rhombohedral KYS2(10-11)/tetragonal ZrO2(001) interface by ML-r²SCAN+rVV10 -> shortest distance across 2.29 Å
cubic ZrO2(111)/rhombohedral Ba3As2O8(01-12) interface by ML-r²SCAN+rVV10 -> shortest distance across 2.17 Å
orthorhombic OsSb2(010)/tetragonal CaCrO4(101) interface by ML-r²SCAN+rVV10 -> shortest distance across 2.20 Å
monoclinic As2Se3(010)/monoclinic In2Ge2O7(110) interface by ML-r²SCAN+rVV10 -> shortest distance across 2.66 Å
Pm-3m NiAl(111) on Fm-3m RbCl(100) by ML-r²SCAN+rVV10 -> shortest distance across 2.45 Å
monoclinic Ca3V2O8(100)/cubic HfO2(111) interface by ML-r²SCAN+rVV10 -> shortest distance across 2.08 Å
tetragonal W5Si3(100)/TaN(10-10) [P-62m] interface, lattice match 2 by ML-r²SCAN+rVV10 -> shortest distance across 2.02 Å
Fd-3m Bi2Ru2O7(111) on Fm-3m ZrN(100) by ML-r²SCAN+rVV10 -> shortest distance across 1.94 Å
cubic GaN(110)/cubic SiC2N4(100) interface, lattice match 2 by ML-r²SCAN+rVV10 -> shortest distance across 1.71 Å
Fm-3m Pt(100) on R3m InSe(0001), fit 2 by ML-r²SCAN+rVV10 -> shortest distance across 2.41 Å
cubic PrCd(100)/cubic CaS(100) interface by ML-r²SCAN+rVV10 -> shortest distance across 2.96 Å
I23 Bi12GeO20(110) on Cmmm Ta5B6(010) by ML-r²SCAN+rVV10 -> shortest distance across 1.78 Å
orthorhombic Ca2Al2O5(010)/trigonal SiO2(01-11) interface by ML-r²SCAN+rVV10 -> shortest distance across 1.55 Å
hexagonal Ta3AlC2(0001)/rhombohedral Ba3P2O8(0001) interface by ML-r²SCAN+rVV10 -> shortest distance across 2.92 Å
rhombohedral KPrO2(10-14)/tetragonal Ti5Si4(001) interface by ML-r²SCAN+rVV10 -> shortest distance across 1.84 Å
P63/mmc NbSe2(0001) on I4/mmm K2MgH4(001) by ML-r²SCAN+rVV10 -> shortest distance across 3.32 Å
hexagonal YCu5(10-10)/rhombohedral CaCN2(01-12) interface by ML-r²SCAN+rVV10 -> shortest distance across 2.19 Å
orthorhombic LaScO3(100)/tetragonal SnO2(110) interface by ML-r²SCAN+rVV10 -> shortest distance across 2.01 Å
rhombohedral CaPdF6(01-12)/tetragonal NbP(001) interface, lattice match 2 by ML-r²SCAN+rVV10 -> shortest distance across 1.98 Å
cubic BaSe(100)/cubic NaBr(110) interface by ML-r²SCAN+rVV10 -> shortest distance across 2.97 Å
hexagonal MoP(10-10)/monoclinic BaO2H2(001) interface by ML-r²SCAN+rVV10 -> shortest distance across 2.03 Å
hexagonal TaB2(10-11)/tetragonal Ca4P2O(110) interface by ML-r²SCAN+rVV10 -> shortest distance across 2.40 Å
monoclinic Zn3Mo2O9(001)/orthorhombic NiSi(001) interface by ML-r²SCAN+rVV10 -> shortest distance across 1.70 Å
Pa-3 SrN2O6(100) on Fm-3m SrO(100), fit 2 by ML-r²SCAN+rVV10 -> shortest distance across 2.69 Å
hexagonal Ti2InN(0001)/hexagonal Zr2InN(0001) interface by ML-r²SCAN+rVV10 -> shortest distance across 2.82 Å
orthorhombic SnS(100)/cubic La(111) interface by ML-r²SCAN+rVV10 -> shortest distance across 2.82 Å
rhombohedral LaAlO3(01-12)/hexagonal Si3N4(10-10) interface by ML-r²SCAN+rVV10 -> shortest distance across 1.61 Å
I4/mmm HfH2(101) on Cmce KO(110) by ML-r²SCAN+rVV10 -> shortest distance across 1.89 Å
Fm-3m CaO(100) on P-4m2 CdZnTe2(100) [zincblende (110)], fit 3 by ML-r²SCAN+rVV10 -> shortest distance across 2.08 Å
Fm-3m LuS(100) on Pmn21 Ag3PS4(100) by ML-r²SCAN+rVV10 -> shortest distance across 2.61 Å
orthorhombic Cr3C2(001)/tetragonal CdAs2(110) interface by ML-r²SCAN+rVV10 -> shortest distance across 2.31 Å
cubic Cu(100)/orthorhombic InGaN2(010) [wurtzite (10-10)] interface, lattice match 2 by ML-r²SCAN+rVV10 -> shortest distance across 1.99 Å